Estimates for ideal, clean interfaces

estimated r²SCAN+rVV10 predicts that orthorhombic IrGe (101)/hexagonal MoC (10-10) has a work per unit area to separate the interface into two free surfaces of 3.57 J/m2.

estimated r²SCAN+rVV10 predicts that an Al (001) coating on bixbyite-type In2O3 (110) (remark: this method failed a lab check: a work of adhesion's change between two substrates) has a reversible work per unit area to separate the interface into two free surfaces of 2.19 J/m2.